Machine-learning estimates, not calculations

Crystal, Symmetry, Case, Functional, Remark, Result
zinc(II) oxide, -, complex formed by a Se-on-O substitution and a vanadium interstitial defect, surrogate HSE, -, pair binding energy for neutral pair from neutral constituents (positive means attraction) 0.18 eV
wurtzite GaN, -, Mn at a site normally held by Ga paired with the Se-on-N substitution at nearest-neighbour distance, ML-HSE06, shallow levels aren't counted, +1/0 ionization level above the VBM 1.29 eV
rutile SnO2, P42/mnm, lanthanum substituting for tin next to a N_i interstitial, estimated HSE06, -, binding energy (positive if they attract) (La_Sn(0) + N_i(+2) → La_Sn–N_i(+2)) 1.55 eV
α-quartz SiO2, P3221, Se_O-Zr_Si pair, surrogate HSE06, -, charge-conserving binding energy for Se_O(+2) + Zr_Si(0) → Se_O–Zr_Si(+2) 1.89 eV
polar orthorhombic HfO2, -, interstitial W atoms in the +1 charge state, ML-estimated r2SCAN, -, migration barrier 2.61 eV
monoclinic Ga2O3, -, nearest-neighbour configuration of Zn occupying one Ga site and Cu occupying one Ga site, ML-estimated HSE06, -, pair binding energy at total charge +2 0.23 eV
tetragonal ZrO2, -, In on the Zr site paired with a Zr vacancy carrying total charge -5, surrogate r2SCAN, -, hopping barrier for long-range diffusion 2.57 eV
diamond-cubic Ge, Fd-3m, O substituting for Ge paired with Sb on the Ge site, surrogate HSE06, -, binding energy (positive if they attract) (O_Ge(0) + Sb_Ge(+1) → O_Ge–Sb_Ge(+1)) 1.02 eV
corundum (Al2O3), -, Se_O-Sn_Al pair, ML-predicted HSE06, -, reaction energy gain for Se_O(+1) + Sn_Al(+1) → Se_O–Sn_Al(+2) -0.26 eV
anatase TiO2, -, nearest-neighbor pair of a Zn_Ti substitution and Ga at a Ti site, ML-estimated HSE06, -, binding energy (Fermi level at the conduction band's bottom) -0.11 eV
zinc-blende ZnS, F-43m, Ag on the Zn site paired with Ge at a Zn site, ML-estimated HSE06, -, energy gain upon Ag_Zn(-1) + Ge_Zn(0) → Ag_Zn–Ge_Zn(-1) 0.22 eV
"Hf0.5Zr0.5O2 in hafnia's polar orthorhombic form, with Hf and Zr in alternate (001) planes", -, first-neighbour pair formed by Y on the Zr sublattice and one F atom in an interstitial position, estimated HSE06, shallow levels aren't counted, charge transition level (0/-1) below the conduction band minimum 4.31 eV
c-Si, -, 1NN complex of an empty Si lattice site with an extra Co atom between lattice sites, ML-estimated HSE06, -, binding energy (positive if they attract) (v_Si(-1) + Co_i(+1) → v_Si–Co_i(0)) 1.73 eV